Machine-learning estimates, not calculations

Crystal, Theory, Ideal work of separation [J/m2]
tetragonal Zr3Te(101) with an α-Pa(110) overlayer, ML-estimated r²SCAN+rVV10, 2.91
C15 YRh2(100) with a bcc Mo(111) overlayer, ML-estimated r²SCAN+rVV10, 4.11